Estimates, from a fitted model

ML-estimated band gap [eV]:
AgAl₀.₁Ga₀.₉O₂ is 2.62
AlGaSb₂ is 1.20
BaCaSnS₄ is 2.76
HfSiTe₄ is 0.79
CdTe2Mg is 2.37
NdLu₃Al₃ClO₁₀ is 6.11
Ba₃Zn₆Ga₂Sb₈ is 0.33
Cs₂SrGe₃S₈ is 3.20
LiPd₂C₂Cl₁₃ is 2.34
Cd3(SI)2 is 2.61
Ga₀.₃Al₁.₇Mo₃S₁₂ is 1.82
SmFe₃Te₃AsS₄ is 0.50
CsNd₂Tl₃Te₅ is 1.21
LuTaSi₃O₁₀ is 5.64
SrSn₀.₉₁Al₀.₀₉O₃ is 4.35
LaCu₀.₈₄Ni₀.₁₆O₂.₀₁₂ is 2.86
Rb₂LiYCl₆ is 7.24
Rb₄BeP₂ is 1.66
monoclinic Na₃BSb₂ [C2/c, No. 15] is 1.54
BiTe₀.₈S₀.₂F is 0.73
MoS₁.₇Se₀.₃ is 1.85
cubic GaP₀.₂₁Sb₀.₇₉ [F-43m, No. 216] is 0.89
GaCu₀.₀₅₂₅Li₁.₆₉₇₅Sb₅.₇₅Se₁₁ is 1.01
SnH₅CCl₁.₆₉Br₁.₃₁N₂ is 2.99